Estimates for ideal, clean interfaces

1. C2/m AlNbO4(110) on Fm-3m Mg2Sn(111): ML-predicted r2SCAN+rVV10 work of separation 0.9 J/m²
2. La(001)/LiNbO₃(112̄0): ML-predicted r2SCAN+rVV10 (remark: this method failed a lab check: a work of adhesion's change between two substrates) work of separation 1.8 J/m²
3. W₅Si₃(110) with a tetragonal MoO₂(100) overlayer: ML-predicted r2SCAN+rVV10 work of separation 2.5 J/m²
4. HgPo(100) with a FeNi₃(100) overlayer: ML-predicted r2SCAN+rVV10 work of separation 2.5 J/m²
5. WB(001) with an Ag(110) overlayer: ML-predicted r2SCAN+rVV10 work of separation 2.2 J/m²
6. I4/mcm V5Si3(110) on Pm-3m TmAu(100): ML-predicted r2SCAN+rVV10 work of separation 3.4 J/m²
7. ZnO(101̄0) with an ErMg(100) overlayer: ML-predicted r2SCAN+rVV10 (remark: this method failed a lab check: work of separation) work of separation 3 J/m²
8. Pm-3m Fe4N(110) on P31c Si3N4(10-10): ML-predicted r2SCAN+rVV10 (remark: this method failed a lab check: work of separation) work of separation 3.2 J/m²